Crystal, Symmetry, Case, Theory, Result
monoclinic Y3Al8Co10Ge5Pt3, Cm, -, ML-DFT (r2SCAN), CIE 1976 lightness 75.0
tetragonal La3Rh2Ga, P4/mmm, -, ML-DFT (r2SCAN), lowest free-carrier plasma energy 3.01 eV
orthorhombic WRuSi2, F222, -, ML-DFT (r2SCAN), unsigned degree of spin polarisation at EF 4.0 %
tetragonal Mn12Zn4N3, P-4, -, ML-DFT (r2SCAN), largest local moment 3.59 μB
Rb2HgSe2, I4/mmm, -, ML-r²SCAN shifted to the HSE06 gap, refractive index n (λ = 589 nm) 2.12
orthorhombic C4H8Br4O2Sn, Pbcn, -, ML-GW (G0W0 from r²SCAN), predicted Eg (direct) 4.55 eV
orthorhombic TaZrP, Pnma, -, ML-DFT (r2SCAN), transverse acoustic velocity 3.31 km s⁻¹
orthorhombic Sc2Ni3Cu4, Fmmm, -, ML-DFT (r2SCAN), volumetric mass density 7.35 g/cm3
Ba6Na2Sr2NbSe11, P-1, -, ML-hybrid DFT (HSE06), predicted energy gap including spin-orbit interaction 1.39 eV
Nb12ZnIn3, Pmmm, -, ML-DFT (r2SCAN), dip reflectivity R_dip 54.2 %
orthorhombic Fe3Ta2Nb7, Immm, -, ML-DFT (r2SCAN), √⟨v_F²⟩ 3.12 ×10⁵ m/s
1:2 ordered perovskite Ba3MgTa2O9, -, -, ML-DFT (r2SCAN), elastic tensor component C12 88 GPa
triclinic C10H7NO, P-1, -, ML-r²SCAN+rVV10 shifted to the HSE06 gap, energy at which direct absorption first reaches 10 per micrometre 3.41 eV
Ta4VFe3P16, Pca21, -, ML-DFT (r2SCAN), reflectivity (450 nm) 47.7 %
orthorhombic Rb2Li2HfO4, Pbcm, for T = 300 K, ML-DFT (r2SCAN), median τph (heat carriers) 3.07 ps
monoclinic Cu6Ga5, C2/c, -, ML-DFT (r2SCAN), CIE 1976 lightness 87.9